Estimates for ideal, clean interfaces

| compound | functional | remark | ideal work of separation [J m-2] |
|---|---|---|---|
| Pnma Ni3B(001) on Pbcn V2C(010) | surrogate r2SCAN+rVV10 | - | 5.66 |
| TiW(111) [Fd-3m] [bcc (111)]/Ta2GaC(0001) [P6_3/mmc] interface | surrogate r2SCAN+rVV10 | - | 4.91 |
| Mo2N(100) [I4_1/amd]/NbP(103) [I4_1md] interface | surrogate r2SCAN+rVV10 | - | 3.04 |
| WSi-terminated W5Si3-type W5Si3(110) with a Cd(0001) overlayer | surrogate r2SCAN+rVV10 | this method has passed no lab check, and failed one on pairs that react | 2.34 |
| TiSb2(101) [I4/mcm]/TiSi(001) [Pnma] interface | surrogate r2SCAN+rVV10 | - | 1.89 |
| Fm-3m VN(100) on C2/m Pt3Si(110) | surrogate r2SCAN+rVV10 | - | 1.95 |
| Ni2Ge(001) [Pnma]/CaWO4(001) [I4_1/a] interface | surrogate r2SCAN+rVV10 | this method failed a lab check: work of separation | 0.89 |
| TiW(100) [Fd-3m] [bcc (100)]/LiGa(100) [Fd-3m] interface | surrogate r2SCAN+rVV10 | - | 3.11 |
| Re(0001) [P6_3/mmc]/VNi3(001) [I4/mmm] interface | surrogate r2SCAN+rVV10 | - | 6.1 |
| InNbO4(010) [P2/c]/Ag2BaSnS4(001) [I222] interface | surrogate r2SCAN+rVV10 | - | 0.6 |
| SrRuO3(100) [Pnma]/BaMgF4(010) [Cmc2_1] interface | surrogate r2SCAN+rVV10 | this method failed a lab check: work of separation | 1.15 |
| Fe(111) [Im-3m]/InSiTe3(0001) [P-31m] interface | surrogate r2SCAN+rVV10 | this method failed a lab check: work of separation | 1.97 |
| ZnGeO3(0001) [R-3]/Ag2SO4(001) [Fddd] interface | surrogate r2SCAN+rVV10 | - | 0.71 |
| Pm-3m LaSn3(100) on P6422 TaSi2(10-10) | surrogate r2SCAN+rVV10 | - | 2.21 |
| Fe2B(101) [I4/mcm]/MoGe2(001) [Pnma] interface | surrogate r2SCAN+rVV10 | - | 3.44 |
| Nb2AlC(0001) [P6_3/mmc]/W(111) [Im-3m] interface | surrogate r2SCAN+rVV10 | - | 5 |